Surrogate-model predictions

With ML-predicted r2SCAN+rVV10, we obtain for full-Heusler Co2FeAl (110)/cubic CsPbF3 (110) (remark: this method failed a lab check: work of separation) an ideal work of separation (W_sep) of 0.76 J m-2.
Calculations on tetragonal TiGa3 (001)/CrB-type NiB (111) with ML-predicted r2SCAN+rVV10 yield an ideal work of separation (W_sep) of 3.06 J m-2.
Calculations on Ibam Ba2ZnAs2(010) on F-43m CdTe(110) with ML-predicted r2SCAN+rVV10 yield an ideal work of separation (W_sep) of 0.5 J m-2.
With ML-predicted r2SCAN+rVV10, we obtain for cubic ScAl3 (100)/tetragonal ZrS (001) an ideal work of separation (W_sep) of 0.96 J m-2.
Calculations on tetragonal InBi (102)/rhombohedral MoS2 (0001) with ML-predicted r2SCAN+rVV10 (remark: this method failed a lab check: work of separation) yield an ideal work of separation (W_sep) of 0.27 J m-2.
Calculations on orthorhombic Pd3B (001)/tetragonal Na2HgO2 (110) with ML-predicted r2SCAN+rVV10 (remark: this method failed a lab check: work of separation) yield an ideal work of separation (W_sep) of 1.28 J m-2.
With ML-predicted r2SCAN+rVV10, we obtain for Hf (0001) in contact with YF3 (010) (β-YF3 type) (remark: this method failed a lab check: a work of adhesion's change between two substrates) a separation work of 0.8 J m-2.
With ML-predicted r2SCAN+rVV10, we obtain for tetragonal Hf5Te4 (110)/spinel MgSc2S4 (100) (remark: this method failed a lab check: work of separation) an ideal work of separation (W_sep) of 0.77 J m-2.
Calculations on P4/mcc NbTe4(110) on Fm-3m NaI(100) with ML-predicted r2SCAN+rVV10 (remark: this method failed a lab check: work of separation) yield an ideal work of separation (W_sep) of 0.18 J m-2.
With ML-predicted r2SCAN+rVV10, we obtain for Os (0001) in contact with YSi (010) (CrB type) (remark: this method has passed no lab check, and failed one on pairs that react) a separation work of 3 J m-2.
Calculations on cubic LaZn (110)/1T-PtTe2 (0001) with ML-predicted r2SCAN+rVV10 yield an ideal work of separation (W_sep) of 1.4 J m-2.
Calculations on orthorhombic VB (010)/monoclinic Ba3P14 (010) with ML-predicted r2SCAN+rVV10 (remark: this method failed a lab check: work of separation) yield an ideal work of separation (W_sep) of 2.12 J m-2.